Estimated by a model fitted to DFT

Task: estimate the ML-r²SCAN+rVV10 result for the Ta-ended TaN (101̄1) (tungsten carbide type)–Sc (0001) interface (remark: this method has passed no lab check, and failed one on pairs that react).
Answer: work of separation 3.71 J/m²

Q: What does ML-r²SCAN+rVV10 give for the perovskite Ti₃AlC (100)/cubic SnF₃ (110) interface (remark: this method failed a lab check: work of separation)?
A: The work of separation is 2.23 J/m².